At the ML-r²SCAN level, tetragonal ZnSiP₂ (No. 122) shows a mean linear CTE at 300 K of 5.3 ppm/K.

At the ML-r²SCAN, quasi-harmonic to first order level, tetragonal Mg₂Sn₂SbN₁₃ (No. 93) shows a mean linear thermal expansion coefficient at 300 K from r2SCAN of 10.5 ppm/K.

At the ML-r²SCAN level, orthorhombic SnPdIn₂ (No. 63) shows a mean linear CTE at 300 K of 18.1 ppm/K.

At the ML-r²SCAN level, orthorhombic TiSi (No. 62) shows a mean linear CTE at 300 K of 8.1 ppm/K.

At the ML-r²SCAN level, monoclinic CaY₂MgAlGa (No. 10) shows a mean linear CTE at 300 K of 13.8 ppm/K.

At the ML-r²SCAN+rVV10, quasi-harmonic to first order level, tetragonal Y₃Zr₁₄Si₉ (No. 140) shows a mean linear thermal expansion coefficient at 300 K from r2SCAN of 7.6 ppm/K.

According to ML-r²SCAN, rhombohedral Ba₃Lu₄O₉ (No. 146) has a mean linear CTE at 300 K of 8.8 ppm/K.

According to ML-r²SCAN, tetragonal Na₁₄MgNp₇Rh₁₄S₄₃ (No. 113) has a mean linear CTE at 300 K of 11.4 ppm/K.

According to ML-r²SCAN+rVV10, Rb2AsPH2S6 (P-1) has a mean linear CTE at 300 K of 28.3 ppm/K.

At the ML-r²SCAN, quasi-harmonic to first order level, orthorhombic Dy₂GaSi (No. 38) shows a mean linear thermal expansion coefficient at 300 K from r2SCAN of 10.5 ppm/K.

At the ML-r²SCAN level, orthorhombic ZrTiNb (No. 74) shows a mean linear CTE at 300 K of 6.7 ppm/K.

According to ML-r²SCAN, quasi-harmonic to first order, cubic Co₂AuGa (No. 225) has a mean linear thermal expansion coefficient at 300 K from r2SCAN of 16.0 ppm/K.

According to ML-r²SCAN, orthorhombic Sr₃Ga₂N₄ (No. 52) has a mean linear CTE at 300 K of 10.3 ppm/K.

At the ML-r²SCAN, quasi-harmonic to first order level, trigonal Pd₁₂Te (No. 147) shows a mean linear thermal expansion coefficient at 300 K from r2SCAN of 13.4 ppm/K.

At the ML-r²SCAN level, Sr10(PO4)6Se (P-3) shows a mean linear CTE at 300 K of 11.9 ppm/K.

According to ML-r²SCAN, quasi-harmonic to first order, triclinic C₁₄H₁₅NO (No. 2) has a mean linear thermal expansion coefficient at 300 K from r2SCAN of 23.0 ppm/K.

According to ML-r²SCAN, quasi-harmonic to first order, hexagonal Zr₂VAl₃ (No. 194) has a mean linear thermal expansion coefficient at 300 K from r2SCAN of 8.6 ppm/K.

At the ML-r²SCAN, quasi-harmonic to first order level, orthorhombic Ca₃Y₃Ge₁₈Pd₄ (No. 71) shows a mean linear thermal expansion coefficient at 300 K from r2SCAN of 14.8 ppm/K.

At the ML-r²SCAN level, CS (P42/mmc) shows a mean linear CTE at 300 K of 21.8 ppm/K.

According to ML-r²SCAN, quasi-harmonic to first order, orthorhombic AlSb₃O₆ (No. 36) has a mean linear thermal expansion coefficient at 300 K from r2SCAN of 13.0 ppm/K.

According to ML-r²SCAN, Na2AlIO6 (R3) has a mean linear CTE at 300 K of 13.8 ppm/K.

At the ML-r²SCAN, quasi-harmonic to first order level, hexagonal Ta₄NbC₅ (No. 194) shows a mean linear thermal expansion coefficient at 300 K from r2SCAN of 5.4 ppm/K.

At the ML-r²SCAN level, Zr5Ti4ZnSb2P3 (I4/mmm) shows a mean linear CTE at 300 K of 8.6 ppm/K.

At the ML-r²SCAN level, hexagonal Tc₂Fe₂C (No. 194) shows a mean linear CTE at 300 K of 7.8 ppm/K.